Compound & Space group & System & Method & Remark & Result \\
\hline
trigonal Ta2MnIr3SnGe2 & P3m1 & - & ML-r²SCAN & - & enthalpy of formation -0.51 eV atom⁻¹ \\
monoclinic Ta6B5S6 & P2/m & V_{S} (q = 0) center, S-rich & ML-r²SCAN & - & defect formation energy 3.28 eV \\
Pnma P2O5(100) on Fddd Sc2Te3(001) & - & - & ML-r2SCAN+rVV10 & this method failed a lab check & work of separation (WoS) 0.21 J m-2 \\
cubic Zn2Si & Fm-3m & V_{Zn} (q = 0) center, Zn-rich & ML-r²SCAN & - & defect formation energy 0.20 eV \\